Values estimated by a neural network for possibly hypothetical materials

La2Pr2Te3Se3O24 (C2221, no. 20) | ML-r²SCAN+U and HSE06 | εs 10.0
ScAlTeO6 (P-31c, no. 163) | ML-r2SCAN | εs 13.3
Rb2Si3O7 (R-3m) | ML-r2SCAN | εs 8.2
La3Ga2Se7 (P21) | ML-r²SCAN and r²SCAN+rVV10 | εs 17.4
BGaO3 (Pmc21, no. 26) | ML-r2SCAN | εs 9.5
Li4Ta3NbO12 (R3, no. 146) | ML-r²SCAN and r²SCAN+rVV10 | εs 36.9
BiCuW2O8 (P-1) | ML-r²SCAN+U and HSE06 | εs 35.8
BaCl2S2 (I41/amd, no. 141) | ML-r²SCAN and r²SCAN+rVV10 | εs 8.2
K2HgGeTe4 (P1, no. 1) | ML-r²SCAN+rVV10 | εs 12.4
InCuScS3 (Cmcm, no. 63) | ML-r2SCAN | εs 38.4
Sn12MnO20 (I222) | ML-r²SCAN+U and HSE06 | εs 14.1
Lu4Si2O7S3 (I41/amd) | ML-r2SCAN | εs 16.3
Ca5AlCr7O17 (Pc, no. 7) | ML-PBE0 | εs 13.0
Ca3MoN4 (Pmn21, no. 31) | ML-r²SCANh | εs 10.3
MgS2 (P21/c, no. 14) | ML-r²SCAN and r²SCAN+rVV10 | εs 8.4
CsK2SnTe3 (P21/c, no. 14) | ML-r2SCAN | εs 9.6
K2LiVO4 (Cmc21, no. 36) | ML-r2SCAN | εs 7.2
SrNbVO6 (Fddd, no. 70) | ML-r2SCAN | εs 16.0
CaMg3Cd4S2O6 (P3121, no. 152) | ML-r2SCAN | εs 10.7
Be3Ge2O7 (P21, no. 4) | ML-r2SCAN | εs 6.6
Rb4LiNpNi2Se8 (R-3, no. 148) | ML-r²SCAN and r²SCAN+rVV10 | εs 12.4
Cs9AsTe3 (P2/m, no. 10) | ML-r2SCAN | εs 9.6
BaMgAlCuP4 (Cmme, no. 67) | ML-r2SCAN | εs 17.2
Y2ScOsO6 (P21/c) | ML-r²SCAN and HSE06 | εs 19.7